At the ML-r2SCAN and r2SCAN+rVV10 level, CsDyBeTe3 in Cmcm shows a static εr of 11.1.
According to ML-r2SCAN+rVV10, a film of Co(10-11) [P63/mmc] on Cu2SnS3(010) [Cc] (remark: this method failed a lab check) has a work of separation W_sep of 2.37 J/m^2.
At the ML-HSE06+D3 level, Ba3MnNpS6 in R-3c shows a formation energy per atom of -2.07 eV per atom.
According to ML-HSE06 hybrid DFT, Al_Zn in zinc silicate-II (remark: further charges may be stable) has a (0/+1) donor level above the valence band of 4.78 eV.
At the ML-r2SCAN+rVV10 and HSE06 level, Cu2OF3 in P-1 shows an ion-clamped dielectric constant of 4.27.
At the ML model of a learned potential level, Ge–Si–Te–S glass (22 at.% Ge, 8 at.% Si, 39 at.% Te and 31 at.% S) shows a volumetric mass density of 3.97 g/cm3.
According to ML-r2SCAN meta-GGA, Zn3CoTaN4(10-5) in Pm has a γ_surf of 1.13 J/m^2.
At the ML-r2SCAN meta-GGA level, Cs5BaPd9S12 in Fmm2 shows an incompressibility of 25.8 GPa.
According to ML-HSE06 hybrid DFT, ordered LaBr0.25Cl0.75 in R-3m has an estimated band gap of 0.00 eV.
According to ML-r2SCAN meta-GGA, an isolated Sr solute atom in 3C-elemental silver has a solution energy referenced to the solute's elemental chemical potential of 0.23 eV.
At the ML-HSEsol level, C3H18N9O8Ta in Pc shows a static εr of 5.45.
According to ML-r2SCAN meta-GGA, Rb4BiMoPt2Br12 in P1 has an effective hole mass of 5.9 mₑ.